1. PdCu3 contact on AlSb(110): ML-r²SCAN interface energy per unit area 0.23 J/m2
2. Os contact on CdSe(000-1): ML-r²SCAN interface energy per unit area 1.90 J/m2
3. YGa2 contact on GaAs(110): ML-r²SCAN interface energy per unit area 0.39 J/m2
4. Hf5Ga3 contact on SiGe(110): ML-r²SCAN interface energy per unit area 0.17 J/m2